Neural-network predictions for real and hypothetical materials (not simulated directly):

At the ML-r2SCAN with hybrid band edges level, a-Nb$_{0.8}$Mg$_{0.2}$O$_{1.89}$N$_{0.21}$/GaN (remark: a learned potential made the glass; this method failed a lab check) shows a conduction band offset (Nb$_{0.8}$Mg$_{0.2}$O$_{1.89}$N$_{0.21}$ relative to GaN) of 0.7 eV.
At the ML-r2SCAN with hybrid band edges level, amorphous Ta2O5 on monolayer MoS2 (remark: a learned potential made the glass; this method failed a lab check) shows a conduction band offset (Ta$_{2}$O$_{5}$ relative to MoS$_{2}$) of 1.1 eV.
At the ML-r2SCAN with hybrid band edges level, a-P$_{0.5}$Nd$_{0.5}$O$_{1.71}$N$_{0.19}$/4H-SiC (remark: a learned potential made the glass; this method failed a lab check; 4f levels left out) shows a conduction band offset (P$_{0.5}$Nd$_{0.5}$O$_{1.71}$N$_{0.19}$ relative to 4H-SiC) of 2.3 eV.
According to ML-r2SCAN with hybrid band edges, amorphous Hf0.6Dy0.4O1.8 on GaN (remark: a learned potential made the glass; this method failed a lab check; 4f levels left out) has a conduction band offset (Hf$_{0.6}$Dy$_{0.4}$O$_{1.8}$ relative to GaN) of 1.7 eV.
At the ML-r2SCAN with hybrid band edges level, a-Ta$_{0.8}$Ti$_{0.2}$O$_{2.4}$/InP (remark: a learned potential made the glass; this method failed a lab check) shows a conduction band offset (Ta$_{0.8}$Ti$_{0.2}$O$_{2.4}$ relative to InP) of 1.7 eV.
At the ML-r2SCAN with hybrid band edges level, a-Zr$_{0.9}$Ti$_{0.1}$O$_{2}$/4H-SiC (remark: a learned potential made the glass; this method failed a lab check) shows a conduction band offset (Zr$_{0.9}$Ti$_{0.1}$O$_{2}$ relative to 4H-SiC) of 0.1 eV.
At the ML-r2SCAN with hybrid band edges level, a-Y$_{0.6}$Ti$_{0.4}$O$_{1.46}$N$_{0.16}$/GaN (remark: a learned potential made the glass; this method failed a lab check) shows a conduction band offset (Y$_{0.6}$Ti$_{0.4}$O$_{1.46}$N$_{0.16}$ relative to GaN) of 1.1 eV.
At the ML-r2SCAN with hybrid band edges level, a-La$_{0.6}$Al$_{0.4}$O$_{0.91}$N$_{0.39}$/GaN (remark: a learned potential made the glass; this method failed a lab check) shows a conduction band offset (La$_{0.6}$Al$_{0.4}$O$_{0.91}$N$_{0.39}$ relative to GaN) of 1.2 eV.
According to ML-r2SCAN with hybrid band edges, a-AlTaO$_{4}$/4H-SiC (remark: a learned potential made the glass; this method failed a lab check) has a conduction band offset (AlTaO$_{4}$ relative to 4H-SiC) of 0.6 eV.
According to ML-r2SCAN with hybrid band edges, a-Al$_{0.9}$Dy$_{0.1}$N/GaN (remark: a learned potential made the glass; this method failed a lab check; 4f levels left out) has a conduction band offset (Al$_{0.9}$Dy$_{0.1}$N$_{1}$ relative to GaN) of 0.9 eV.
According to ML-r2SCAN with hybrid band edges, amorphous Tb2O3 on InAlAs2 (remark: a learned potential made the glass; this method failed a lab check; 4f levels left out) has a conduction band offset (Tb$_{2}$O$_{3}$ relative to InAlAs$_{2}$) of 1.5 eV.
According to ML-r2SCAN with hybrid band edges, amorphous Nb0.6Ti0.4O2.3 on GaN (remark: a learned potential made the glass; this method failed a lab check) has a conduction band offset (Nb$_{0.6}$Ti$_{0.4}$O$_{2.3}$ relative to GaN) of 0.7 eV.
According to ML-r2SCAN with hybrid band edges, a-Ge$_{0.7}$Zr$_{0.3}$O$_{2}$/Si (remark: a learned potential made the glass; this method failed a lab check) has a conduction band offset (Ge$_{0.7}$Zr$_{0.3}$O$_{2}$ relative to Si) of 0.9 eV.
According to ML-r2SCAN with hybrid band edges, a-Al$_{0.8}$Si$_{0.2}$O$_{1.16}$N$_{0.29}$/GaN (remark: a learned potential made the glass; this method failed a lab check) has a conduction band offset (Al$_{0.8}$Si$_{0.2}$O$_{1.16}$N$_{0.29}$ relative to GaN) of 2.6 eV.
According to ML-r2SCAN with hybrid band edges, a-Si$_{0.6}$Sc$_{0.4}$O$_{1.8}$/Si (remark: a learned potential made the glass; this method failed a lab check) has a conduction band offset (Si$_{0.6}$Sc$_{0.4}$O$_{1.8}$ relative to Si) of 2.2 eV.
At the ML-r2SCAN with hybrid band edges level, a-SiZrO$_{4}$/1L MoS$_{2}$ (remark: a learned potential made the glass; this method failed a lab check) shows a conduction band offset (SiZrO$_{4}$ relative to MoS$_{2}$) of 2.2 eV.